Surrogate-model predictions

Within ML-HSE06 hybrid DFT, the (Ti_Hf–Hf_i) defect complex in monoclinic HfO2 is found to have a complex binding energy (energy cost of separating the pair) for (Ti_Hf-Hf_i)^4+ from Ti_Hf^0 + Hf_i^4+ of 0.81 eV.

The (Te_S–Zr_Mo) defect complex in 2H-MoS2 was studied in ML-HSE06 hybrid DFT, where its complex binding energy (energy cost of separating the pair) for (Te_S-Zr_Mo)^2- from Te_S^0 + Zr_Mo^2- equals 0.03 eV.

Within ML-estimated HSE06 hybrid DFT, the (Na_B–P_N) defect complex in cubic BN is found to have a complex binding energy (energy cost of separating the pair) for n-type limit, EF = Ec of -0.43 eV.

The (Sr_Zr–V_Hf) defect complex in monoclinic ZrHfO4 [Pc, No. 7] (ordered arrangement of the alloy atoms) was studied in ML-predicted HSE06 hybrid DFT, where its complex binding energy (energy cost of separating the pair) for neutral pair from neutral constituents equals 1.84 eV.

I on Te's site next to Zn on Cd's site in zinc-blende CdTe [F-43m] was studied in surrogate HSE06 hybrid DFT, where its complex binding energy (energy cost of separating the pair) for (I_Te-Zn_Cd)^+ from I_Te^+ + Zn_Cd^0 equals 0.07 eV.

Within ML-HSE06 hybrid DFT, Li on Al's site next to interstitial Mn in α-Al2O3 [R-3c] is found to have a complex binding energy (energy cost of separating the pair) for (Li_Al-Mn_i)^2- from Li_Al^2- + Mn_i^0 of 0.43 eV.

The (Be_i–Cl_i) defect complex in GaN was studied in surrogate HSE06 hybrid DFT, where its complex binding energy (energy cost of separating the pair) for (Be_i-Cl_i)^2+ from Be_i^2+ + Cl_i^0 equals 0.57 eV.

The complex formed by substitutional vanadium and a carbon vacancy in cubic C [Fd-3m, No. 227] was studied in estimated HSE06 hybrid DFT, where its complex binding energy (energy cost of separating the pair) for (vanadium_C-V_C)^- from vanadium_C^0 + V_C^- equals 8.31 eV.

Within estimated HSE06 hybrid DFT, the (K_In–Re_In) defect complex in bixbyite In2O3 is found to have a complex binding energy (energy cost of separating the pair) for (K_In-Re_In)^+ from K_In^2- + Re_In^3+ of 2.36 eV.

Within ML-HSE06 hybrid DFT, the (Al_Si–Pt_C) defect complex in 4H-SiC is found to have a complex binding energy (energy cost of separating the pair) for (Al_Si-Pt_C)^+ from Al_Si^- + Pt_C^2+ of 1.55 eV.

Within ML-predicted HSE06 hybrid DFT, the (Sr_Hf–F_i) defect complex in zircon-type HfSiO4 is found to have a complex binding energy (energy cost of separating the pair) for (Sr_Hf-F_i)^2- from Sr_Hf^2- + F_i^0 of 0.84 eV.

Within ML-HSE06 hybrid DFT, the (Ca_Ge–Ta_Ge) defect complex in rutile GeO2 [P42/mnm, No. 136] is found to have a complex binding energy (energy cost of separating the pair) for (Ca_Ge-Ta_Ge)^- from Ca_Ge^2- + Ta_Ge^+ of 1.1 eV.